ML-r2SCAN with HSE06 band edges gives a vacant S site (Va$_{S}$) in ordered Ge$_{0.5}$Sn$_{0.5}$S$_2$ (I$\bar{4}$) (Δμ at the growth limit of lowest defect ΔH$_f$) (remark: further charges may be stable) a defect formation enthalpy with the Fermi energy at midgap of 1.02 eV. ML-r2SCAN with HSE06 band edges gives N substituting for H (N$_{H}$) in NaMgIrH$_4$ (P2$_1$/m) (Δμ at the growth limit of lowest defect ΔH$_f$) (remark: further charges may be stable) a defect formation enthalpy with the Fermi energy at midgap of 1.23 eV. an ML model of the study of a defect (r2SCAN, against HSE06's band edges) gives In substituting for Hf (In$_{Hf}$) in PrHfO$_3$F (Fd$\bar{3}$m) (remark: further charges may be stable) a defect formation energy at mid-gap under the most favorable growth conditions of 0.18 eV. an ML model of the study of a defect (r2SCAN+rVV10, against HSE06's band edges) gives a H interstitial (H$_{i}$) in As$_2$Te$_2$Se (R$\bar{3}$m) (remark: further charges may be stable) a defect formation energy at mid-gap under the most favorable growth conditions of 1.51 eV. an ML model of the study of a defect (r2SCAN, against HSE06's band edges) predicts that interstitial Dy in BaMgO2 (P3121) (remark: further charges may be stable) has a defect formation energy at mid-gap under the most favorable growth conditions of 0.76 eV. ML-r2SCAN with HSE06 band edges gives Bi substituting for Ge (Bi$_{Ge}$) in CaGeO$_3$ (calcium metagermanate) (P$\bar{1}$) (Δμ at the growth limit of lowest defect ΔH$_f$) (remark: further charges may be stable) a defect formation enthalpy with the Fermi energy at midgap of 1.65 eV. ML-r2SCAN with HSE06 band edges predicts that N substituting for P (N$_{P}$) in Sr$_5$GeP$_2$ (P$\bar{4}$3n) (Δμ at the growth limit of lowest defect ΔH$_f$) (remark: further charges may be stable) has a defect formation enthalpy with the Fermi energy at midgap of 1.34 eV. ML-r2SCAN with HSE06 band edges predicts that substitutional Sr on the Rb site (Sr_Rb) in CsRbTeCl2F4 (P-1, #2) (under the most favorable growth conditions for the defect) (remark: further charges may be stable) has a defect formation enthalpy with the Fermi energy at midgap of 0.78 eV. an ML model of the study of a defect (r2SCAN, against HSE06's band edges) gives a N interstitial (N$_{i}$) in CuGaOS (P2$_1$/c) (remark: further charges may be stable) a defect formation energy at mid-gap under the most favorable growth conditions of 3.65 eV. an ML model of the study of a defect (r2SCAN, against HSE06's band edges) predicts that a H interstitial (H$_{i}$) in InTaO$_4$ (indium orthotantalate) (P2/c) (remark: further charges may be stable) has a defect formation energy at mid-gap under the most favorable growth conditions of 0.28 eV. ML-r2SCAN with HSE06 band edges gives Mg substituting for In (Mg$_{In}$) in InF$_3$ (indium(III) fluoride) (R$\bar{3}$c) (Δμ at the growth limit of lowest defect ΔH$_f$) (remark: further charges may be stable) a defect formation enthalpy with the Fermi energy at midgap of 0.62 eV. ML-r2SCAN+rVV10 with HSE06 band edges gives Ni substituting for Se (Ni$_{Se}$) in Li$_2$MgSiSe$_4$ (I$\bar{4}$) (Δμ at the growth limit of lowest defect ΔH$_f$) (remark: further charges may be stable) a defect formation enthalpy with the Fermi energy at midgap of 2.80 eV. ML-r2SCAN with HSE06 band edges predicts that interstitial Ge (Ge$_{i}$) in Ca$_4$GeN$_4$ (P2$_1$/c) (Δμ at the growth limit of lowest defect ΔH$_f$) (remark: further charges may be stable) has a defect formation enthalpy with the Fermi energy at midgap of 3.12 eV. ML-r2SCAN with HSE06 band edges gives S on F's site in BaZnF4 (Cmc21) (in the growth that favours it most) (remark: further charges may be stable) a defect formation enthalpy with the Fermi energy at midgap of 1.88 eV. ML-r2SCAN+rVV10 with HSE06 band edges predicts that F substituting for S (F$_{S}$) in NiBiP$_2$S$_6$ (R$\bar{3}$) (Δμ at the growth limit of lowest defect ΔH$_f$) (remark: further charges may be stable) has a defect formation enthalpy with the Fermi energy at midgap of 0.94 eV. an ML model of the study of a defect (r2SCAN+rVV10, against HSE06's band edges) predicts that interstitial H in K3DyAs2S8 (C2/c) (remark: further charges may be stable) has a defect formation energy at mid-gap under the most favorable growth conditions of 1.19 eV.